compound & symmetry & theory & m$_{e}$* [m_0] \\
\hline
RbCs2Mg3H9 & R-3m & ML-r2SCAN meta-GGA & 0.5 \\
Ba$_{7}$SrC$_{8}$N$_{16}$ & Pmn2$_{1}$ & ML-r2SCAN meta-GGA & 1.2 \\